Machine-learning estimates, not calculations

| Compound | Theory | Remark | Work of separation [J/m^2] |
|---|---|---|---|
| Pt(001)/Sb2O3(100) (valentinite structure) | ML-predicted r2SCAN+rVV10 | this method failed a lab check: a work of adhesion's change between two substrates | 0.98 |
| C2/m As2Te3(001) on Pnma YCuS2(101) | ML-predicted r2SCAN+rVV10 | - | 0.59 |
| tetragonal Hf3Si2(110)/monoclinic MgWO4(110) stack | ML-predicted r2SCAN+rVV10 | this method failed a lab check: work of separation | 2.67 |
| half-Heusler NbFeSb(110)/perovskite LaLuO3(001) stack | ML-predicted r2SCAN+rVV10 | - | 2.29 |
| cubic ZrB12(100)/orthorhombic MgSiN2(010) stack | ML-predicted r2SCAN+rVV10 | this method failed a lab check: work of separation | 3.42 |
| hexagonal Nb4AlC3(0001)/cubic LaSn3(110) stack | ML-predicted r2SCAN+rVV10 | - | 2.81 |
| Fd-3m MgCu2(110) on P4/mbm Mo3B2(201) | ML-predicted r2SCAN+rVV10 | - | 3.43 |
| hexagonal SrPd5(10-10)/scheelite-type SrZnF4(101) stack | ML-predicted r2SCAN+rVV10 | this method failed a lab check: work of separation | 1.32 |
| Im-3m Fe(110) on P4/nmm LaOF(101) | ML-predicted r2SCAN+rVV10 | this method failed a lab check: work of separation | 1.29 |
| P-4m2 InGaSb2(112) [zincblende (110)] on F-43m BN(110) | ML-predicted r2SCAN+rVV10 | - | 0.31 |
| L21 Co2FeAl(110)/monoclinic Ta2Se3(10-1) stack | ML-predicted r2SCAN+rVV10 | - | 1.44 |
| CoAl(110)/Ni2Si(101) (Co2Si structure) | ML-predicted r2SCAN+rVV10 | this method has passed no lab check, and failed one on pairs that react | 3.68 |
| P-62m Pd2Si(10-10) on P-421m BaS3(100) | ML-predicted r2SCAN+rVV10 | this method failed a lab check: work of separation | 1.25 |
| body-centered tetragonal In(101)/1T-PtTe2(0001) stack | ML-predicted r2SCAN+rVV10 | - | 0.63 |
| P4/nmm AcOCl(001) on P42/mnm FeGa3(001) | ML-predicted r2SCAN+rVV10 | - | 0.45 |
| P6/mmm ThIr5(0001) on Fd-3m LaRu2(111) | ML-predicted r2SCAN+rVV10 | - | 4.61 |